Surrogate-model predictions (not first-principles results).

We ran ML-DFT-r2SCAN on Au23Sc6Si in Fm-3m and found that its plasma frequency is 3.54 eV. We ran ML-DFT-r2SCAN on TiCr2B4 in Immm and found that its plasma frequency is 2.61 eV. We ran ML-DFT-r2SCAN on BaNb10B2Au6 in C2/c and found that its plasma frequency is 2.42 eV. When La2Co8As in P4/mmm is calculated with ML-DFT-r2SCAN, the plasma frequency is 2.75 eV. We ran ML-DFT-r2SCAN on Ga5Rh2Zr4 in P2/m and found that its plasma frequency is 3.43 eV. When Ni3In12Al10Sc5 in P4/mmm is calculated with ML-DFT-r2SCAN, the plasma frequency is 3.43 eV. We ran ML-DFT-r2SCAN on Ta5Zn2Co3Pd5Pt5 in P1 and found that its plasma frequency is 2.03 eV. When Ba4GeP in P4/mmm is calculated with ML-DFT-r2SCAN, the plasma frequency is 2.07 eV. We ran ML-DFT-r2SCAN on MnW in Pm-3m and found that its plasma frequency is 5.93 eV. We ran ML-DFT-r2SCAN on In9Zn6Mn2Sr9 in Pm and found that its plasma frequency is 2.34 eV. We ran ML-DFT-r2SCAN on Mg6Co4Ca in Pmm2 and found that its plasma frequency is 2.92 eV. When Ca2SiMo3Ru4 in Pmm2 is calculated with ML-DFT-r2SCAN, the plasma frequency is 3.07 eV. When ordered Sr2.25Ca0.75Mg2 in P4/mbm is calculated with ML-DFT-r2SCAN, the plasma frequency is 2.92 eV. When Ni2NbZr3 in Fd-3m is calculated with ML-DFT-r2SCAN, the plasma frequency is 2.05 eV. When AlZnIn2 in P4mm is calculated with ML-DFT-r2SCAN, the plasma frequency is 9.44 eV. We ran ML-DFT-r2SCAN on In3PtMg2CaGe2 in Amm2 and found that its plasma frequency is 3.76 eV.